crystal  symmetry  theory  modulus of rigidity (G) [GPa]
CsNaSr3Ir8Si8  I4mm, tetragonal  ML-r2SCAN+rVV10  45.7
Mg5Cd2N2Te4  P-3m1  ML-r2SCAN+rVV10  28.9
Sc4SP3  Pmmm, orthorhombic  ML-r²SCAN  73
Al6Ag3PdAu2  Cmcm, orthorhombic  ML-r2SCAN+rVV10  43.0
Ba10Zn3Ni3Sb2Rh2  P-4m2, tetragonal  ML-r2SCAN+rVV10  13.3
BaAlSi  P6_3/mmc, hexagonal  ML-r²SCAN  40.3
WH2  P6_3mc, hexagonal  ML-r²SCAN  96
LaRhZn2  Cmcm, orthorhombic  ML-r²SCAN  24.9
ScZr2N2  P3m1, trigonal  ML-r²SCAN  95
Fr8Hg2In5VTe16  P-42m, tetragonal  ML-r2SCAN+rVV10  8.6
NdP3O9·3H2O  P-6  ML-r²SCAN  23.5
TaCoGa5  P4/mmm, tetragonal  ML-r2SCAN+rVV10  54
Ca4SnS5  C2/m  ML-r²SCAN  39.1
La4Ga2O9 cuspidine  -  ML-r2SCAN+rVV10  49
LaMgZnNbN4  Pm, monoclinic  ML-r²SCAN  44.0
LuMn4Cr2Bi3O14  P-1, triclinic  ML-r2SCAN+U  62